# Approximate values from a learned model for known or invented materials

formula & space group & theory & remark & result \\
\hline
PrScSiSnO₇ & P1̄, No. 2 & ML-r²SCAN & - & hole mass (along c) 5 m_e \\
Pd6PtCu & R-3 & ML-r²SCAN & - & states at Fermi level 1.3 per eV per atom \\
Zr₃Rh₉Sn₃B₂ & P6̄2m, No. 189 & ML-r²SCAN & - & cohesive energy with spin-orbit coupling 5.8 eV/atom \\
In₀.₃₁₂₅Al₀.₄₃₇₅Ga₀.₂₅As₀.₈₁₂₅Sb₀.₁₈₇₅/Zn₀.₁₈₇₅Cd₀.₃₁₂₅Mg₀.₅Se interface on InP(001) & - & ML-HSE06 + SOC & - & predicted first layer's gap 1.2 eV \\
HfTiGe₃RuO₁₀ & Cmmm, No. 65 & ML-r2SCAN+U & - & largest spin moment within a sphere 0.7 μB \\
Al₃Si₁₂B₂Ru₁₀Rh₁₀ & C2, No. 5 & ML-r²SCAN & - & magnetic moment 0.00 μB/atom \\
La8IrPt3Se4 & R-3m & ML-r2SCAN+rVV10 & - & interband ε2 (5 eV) 9 \\
Sc₄V₂Ga₂Pt & Cm, No. 8 & ML-r²SCAN & - & lowest plasmon 15 eV \\
Ni (111)/TiO2-terminated BaTiO₃ (001) & - & ML-r2SCAN+rVV10 & this method failed a lab check & contact angle 107 degrees \\
ErAl₆Zn₂GaIr₂ & Pmm2, No. 25 & ML-r²SCAN & - & sunlight absorbed by an opaque piece 43 % \\
Ni8Si3S7 & Amm2 & ML-GGA-PBEsol & - & density 5.2 g/cm³ \\
Nd₂Sc₁₅Cr₂ & R3̄m, No. 166 & ML-r²SCAN & - & resistivity times mean free path along worst axis 60 ×10⁻¹⁶ Ω m² \\